Machine-learning estimates for materials that may not exist

Cl24Rb3Sc3Sn4Ti in P312 by ML-r2SCAN+rVV10 → average electron effective mass 24.0 m₀
Cr11CuHfMo5Rh2 in P-6m2 by ML-r²SCAN → intraband plasma frequency 2.18 eV
intermetallic Zn2Co12Ag7 in P-6 by ML-r²SCAN → G-modulus 44.0 GPa
intermetallic Ta3Fe5Be2 in P4/mbm, (210) surface by ML-r²SCAN → specific surface energy 2.87 J/m2
intermetallic Os3Cu7 in Pm-3m, (211) surface by ML-r²SCAN → specific surface energy 1.93 J/m2
InAs0.375P0.625/In0.9375Al0.0625As0.6875P0.3125 (substrate: GaSb(110)) by ML-HSE06 with spin–orbit coupling (remark: this method failed a lab check) → VBO (InAs0.375P0.625 − In0.9375Al0.0625As0.6875P0.3125) -0.07 eV
Bi2S3 (bismuth sulfide) in C2/m, Sn incorporated on the Bi sublattice (Sn_{Bi}), in the growth regime where the defect forms most readily by ML-r2SCAN+rVV10 with HSE06 band edges (remark: further charges may be stable) → defect formation energy E^f for a mid-gap Fermi level 0.44 eV
amorphous Ge24As13S63 by ML-r²SCAN (remark: a learned potential made the glass) → static relative permittivity 6.81
monolayer PtSe2 on NbN(100) by ML-r2SCAN+rVV10 with HSE06 band edges (remark: this method failed a lab check) → barrier height ΦBn 0.65 eV
AsBa4In8P7 in P3m1 by ML-r2SCAN+rVV10 → formation enthalpy -0.77 eV atom⁻¹
largely disordered Zr3Al on amorphous Al2O3 with 2 O/nm² between them by ML-r²SCAN (remark: a learned potential made the glass; this method failed a lab check) → EWF 3.62 eV
Au2Co2O16Sr3Te3 in C2, (100) surface by ML-r2SCAN+U → ionization potential (IP) 4.82 eV
GeSb2Zn in I-42d, neutral Ge vacancy (V_{Ge}), under germanium-rich conditions by ML-r2SCAN+rVV10 → formation energy 1.28 eV
intermetallic ScCuIn5 in P4/mmm by ML-r²SCAN → formation enthalpy -0.20 eV atom⁻¹
C3SbY2 in R-3m, (0001) surface by ML-RPBE → CO adsorption energy using the revised PBE functional of Hammer, Hansen and Nørskov -0.33 eV
amorphous As28Sb72 by ML-r2SCAN with HSE06's shift (remark: a learned potential made the glass; this method failed a lab check) → estimated optical band gap (Tauc) 0.35 eV